Estimated by a model fitted to DFT

quartz-type GeO2, S_i with charge -2 by ML-r2SCAN → migration barrier 0.51 eV
ZrO2 in P42/nmc, vacancy-assisted Ge on Zr sites (with V_Zr) with charge -4, tetragonal by estimated HSE06 → rate-limiting migration barrier 3 eV
germanium, complex of one Cr atom in an interstitial position and a single Ge interstitial at nearest-neighbour separation by ML-HSE06 (remark: shallow levels aren't counted) → ε(+2/+1) above the valence band maximum 0.15 eV
litharge-type SnO, La_Sn-P_O complex by ML-HSE06 → neutral complex dissociation energy 1 eV
cuprite Cu2O, complex of Al substituting for Cu and a B_Cu substitution by ML-HSE06 → binding energy (Fermi level at mid-gap) -0.44 eV
HfZrO4 in Pc, Sr_Zr-V_O complex, an ordered alloy by estimated HSE06 → binding energy (positive if they attract) (Sr_Zr(-2) + v_O(+1) → Sr_Zr–v_O(-1)) 1.27 eV
wurtzite ZnO, -1 state of N atom at an interstitial site by estimated r2SCAN → migration barrier 1.35 eV
SiGe in F-43m, Fe migration by the interstitial mechanism, ordered zinc-blende, charge +3 by ML-estimated r2SCAN → energy barrier for diffusion (excluding formation) 0.91 eV
ZnSe in F-43m, Co migration by the interstitial mechanism, zinc-blende, charge +1 by ML-predicted r2SCAN → migration barrier 0.43 eV
InGaZnO4 in P2/m, complex of a Mg atom occupying a Zn site and Sr at an In site, an ordered alloy by ML-HSE06 → binding energy (positive if they attract) (Mg_Zn(0) + Sr_In(0) → Mg_Zn–Sr_In(0)) -0.01 eV
cubic BN, P substituting for B adjacent to the Ca_B substitutional defect by ML-predicted HSE06 (remark: shallow levels aren't counted) → distance of the +1/-1 level below the conduction band 0.91 eV
bulk 2H-WSe2, Sr substituting for W paired with an O_i interstitial by ML-predicted HSE06 → binding energy (positive if they attract) (Sr_W(-1) + O_i(0) → Sr_W–O_i(-1)) 0.78 eV
monoclinic HfO2 in P21/c, complex of an extra N atom between lattice sites and a single F interstitial at nearest-neighbour separation by ML-HSE06 → binding energy (positive if they attract) (Fermi level at the host's own trapped hole's level) 0.46 eV
zinc-blende GaSb, interstitial Re atoms in charge state +2 by ML-predicted HSE06 → long-range migration barrier 1.25 eV
zinc-blende ZnS, interstitial Be atom with charge +2 by ML-HSE06 → hopping barrier for long-range diffusion 0.85 eV
wurtzite AlN, Hf on Al's site next to In on Al's site by surrogate HSE06 → reaction energy gain for Hf_Al(0) + In_Al(0) → Hf_Al–In_Al(0) 0.14 eV
diamond, N on C's site next to interstitial Be by ML-predicted HSE06 → binding energy (positive if they attract) (N_C(-1) + Be_i(0) → N_C–Be_i(-1)) 2.48 eV
ZB gallium monoarsenide, gallium antisite on the arsenic site next to a vanadium interstitial defect by ML-predicted HSE (remark: shallow levels aren't counted) → transition level above valence band (0/-1) 0.97 eV
hexagonal La2O3, nearest-neighbour configuration of the N_O substitutional defect and one Be atom in place of a host La atom by ML-predicted HSE06 (remark: shallow levels aren't counted) → +4/+3 level, VBM-referenced 1.54 eV
BeO in P63mc, Pt migration by the interstitial mechanism, wurtzite, charge +2 by ML-predicted r2SCAN → migration enthalpy 1.68 eV
zinc-blende GaP in F-43m, bromine in place of one phosphorus atom paired with manganese on the gallium site by ML-predicted HSE06 (remark: shallow levels aren't counted) → transition level above valence band (0/-1) 2.17 eV
wurtzite GaN, S on N's site next to interstitial Cu by surrogate HSE06 → complex binding energy with E_F at the valence band's top -1 eV
monoclinic Ga2O3, Sc_Ga-Ni_i complex by ML-predicted HSE06 (remark: shallow levels aren't counted) → thermodynamic charge transition level (+1/0) from the valence band 3.22 eV
α-Al2O3, F_O substitutional defect as a nearest neighbour of the Na-on-Al substitution by ML-HSE06 (remark: shallow levels aren't counted) → ε(0/-1) above the valence band maximum 1.16 eV